These calculated values have been blurred a little, so none is exact

At the approximate HSE06 level, P on Si's site next to interstitial H in 3C-SiC shows a transition level above valence band (+2/0) of 1.47 eV.
At the approximate HSE06 level, Zr at a site normally held by Hf and a single Al atom replacing Hf on neighbouring sites in polar orthorhombic HfO2 shows a transition level for 0/-1 relative to the VBM of 1.34 eV.
According to approximate HSE06, the P_Si-P_Si pair in zircon (ZrSiO4) (remark: some electrons of P_Si–P_Si(-4) may be the host's own; P_Si–P_Si(-4) may not be converged) has a -2/-4 level, VBM-referenced of 6.5 eV.
According to approximate HSE06, Li on Al's site in wurtzite AlN has a ε(+1/0) above the valence band maximum of 0.52 eV.
According to approximate HSE06, the nearest-neighbour pair of Be on the Ga sublattice and a single Ti atom replacing Ga in beta-Ga2O3 (C2/m) has a ε(+1/0) above the valence band maximum of 0.3 eV.
According to approximate HSE06, the N_O-Sr_La complex in rhombohedral LaAlO3 (R-3c) (remark: the host may rearrange around N_O–Sr_La(+1)) has a +1/-1 thermodynamic level (from VBM) of 1.38 eV.
At the approximate HSE06 level, the first-neighbour pair formed by C occupying one N site and Mg at a site normally held by B in cubic BN shows a location of ε(0/-1) above the valence band edge of 1.32 eV.